Estimated by a model fitted to DFT

According to ML-predicted HSE06, the 1NN complex of interstitial Co with a single Nb atom replacing Si in silicon (remark: shallow levels aren't counted) has a +2/+1 thermodynamic level (from VBM) of 0.46 eV.

According to ML-estimated HSE06, the Na_Hf-Si_O pair in HfO2 (space group Pca21) (remark: shallow levels aren't counted) has a thermodynamic -4/-5 level above the valence band of 4.24 eV.

At the ML-HSE06 level, Fe on Si's site next to In on Si's site in β-Si3N4 (remark: shallow levels aren't counted) shows a (-1/-2) level measured from the valence band maximum of 1.93 eV.

At the surrogate HSE06 level, a complex of Ga substituting for Sn and substitutional Mg on the Sn sublattice in cassiterite (SnO2) (remark: shallow levels aren't counted) shows a thermodynamic charge transition level (-2/-3) from the valence band of 2.02 eV.

According to surrogate HSE06, yttrium at a gallium site next to a vacancy on the nitrogen site in wurtzite GaN (remark: shallow levels aren't counted) has a +2/+1 level, VBM-referenced of 0.49 eV.

According to ML-HSE06, Si occupying one W site adjacent to Li on the W sublattice in 2H-WSe2 (space group P63/mmc) (remark: shallow levels aren't counted) has an energy of the -1/-2 transition above the valence band top of 0.75 eV.

According to ML-HSE06, Sr on In's site next to interstitial In in zinc-blende InP (remark: shallow levels aren't counted) has a +2/0 charge-state transition energy above the VBM of 1.08 eV.

According to surrogate HSE06, Na on La's site next to interstitial C in hexagonal La2O3 (remark: shallow levels aren't counted) has a position of the -3/-4 level above the VBM of 4.05 eV.

At the ML-estimated HSE06 level, Bi on C's site next to O on C's site in 4H-SiC (remark: shallow levels aren't counted) shows a ε(+3/+1) above the valence band maximum of 1.26 eV.